{"formula": "GaSb/In0.9375Al0.0625As0.6875P0.3125 on In0.8125Al0.1875P(001)", "xc": "ML-HSE06 with spin–orbit coupling", "remark": "this method failed a lab check", "conduction-band offset (In0.9375Al0.0625As0.6875P0.3125 minus GaSb) [eV]": -0.73}
{"formula": "Ag9Co3La", "sg": "C2/m", "xc": "ML-r2SCAN", "ΔEf [eV per atom]": 0.06}